Machine-learning estimates, not calculations

| Formula | Space group | Case | Functional | Remark | Result |
|---|---|---|---|---|---|
| cubic Y2O3 | Ia-3 | Ta substituting for Y next to a V_O vacancy | ML-HSE06 | - | charge-neutral pair binding energy 0.6 eV |
| InGaZnO4 | P2/m | La replacing a Zn atom next to substitutional Mg on the In sublattice, an ordered alloy | ML-HSE06 | - | complex binding energy, La_Zn(+1) + Mg_In(-1) → La_Zn–Mg_In(0) 0.45 eV |
| 4H-SiC | - | I on C's site next to interstitial O | ML-predicted HSE06 | shallow levels aren't counted | E(+3/+1) − E_VBM 0.82 eV |
| low quartz (SiO2) | - | P on Si's site next to Te on O's site | ML-HSE06 | - | binding energy, neutral complex from neutral partners 1.46 eV |
| monoclinic ZrO2 | - | Mo in place of one Zr atom next to interstitial H | estimated HSE06 | - | complex binding energy, Mo_Zr(0) + H_i(+1) → Mo_Zr–H_i(+1) 0.13 eV |
| hafnon, HfSiO4 | - | B on Si's site next to Sn on Si's site | estimated HSE06 | shallow levels aren't counted | transition level above valence band (+1/0) 0.84 eV |
| β-Ga2O3 | - | nearest-neighbor pair of an O atom at an interstitial site and Ta in place of one Ga atom | surrogate HSE06 | - | binding energy of the neutral pair 3.45 eV |
| θ-Al2O3 | - | In substituting for Al next to Na at an interstitial site | ML-HSE06 | shallow levels aren't counted | transition level for +1/-1 relative to the VBM 5.83 eV |